Estimates, from a fitted model

For each compound: ML-estimated band gap [eV]; ML-estimated dielectric constant
Rb1.25K0.75PdI6 | 1.12 8
MgHgGeSe$_{4}$ (Ama2) | 1.93 13
FeInTeO6 (P312) | 2.35 15
V$_{4}$Se$_{3}$O$_{4}$ | 0.30 21
In$_{8}$S$_{1.15}$Te$_{13.85}$ | 0.97 24
AgCl$_{0.3}$F$_{0.7}$ | 2.84 10
AgInSiS$_{4}$ | 2.89 9
Ag2.03Cd0.104Zn0.936Ge0.66Si0.31Se4 | 1.77 10
Sr$_{0.2}$In$_{2.4}$Ag$_{0.12}$K$_{0.28}$S$_{4}$ | 2.09 17
Sr$_{3}$N$_{2}$ (tristrontium dinitride) | 0.99 17
SrZn1.75Mg0.25N2 | 1.78 20
La$_{3}$S(ClO$_{2}$)$_{3}$ | 5.93 13
Li$_{0.1}$Zn$_{0.9}$Ga$_{0.8}$Ge$_{1.2}$N$_{3}$ (P6$_{3}$mc) | 3.12 10
CoInS$_{2}$ | 0.83 20
KYGeSe$_{3}$S | 2.44 11
Ba$_{2.4}$Sr$_{0.6}$Bi$_{2}$TeO$_{9}$ | 2.41 34